CrPt (space group P4/nmm), (103) surface / ML-DFT-r2SCAN / work function 4.57 eV
NaScVCl6 (space group Pccn) / ML-r2SCAN+U+rVV10 / hole mass 29.6 m_e
NaMgAs3O9 (space group Cm, #8) / ML-DFT-r2SCAN / mean electron effective mass 0.47 m_e
AsTi6S12 (space group C2/m, #12) / ML-DFT-r2SCAN / bulk modulus 40.5 GPa
V3Co9Si4 (space group Pm-3m, #221) / ML-DFT-r2SCAN / bulk modulus 239 GPa
Pd4Pt5Ge4 (310) surface (space group I4/m, #87) / ML-RPBE / adsorption energy of OH by RPBE 0.33 eV
tantalum containing dissolved bismuth at 900 kelvin / ML-DFT-r2SCAN / free energy of segregation to grain boundaries -0.69 eV
Cu(100) contact to 1L-BiOCl / ML-r2SCAN+rVV10 with HSE06 band edges (remark: this method failed a lab check) / electron barrier -0.37 eV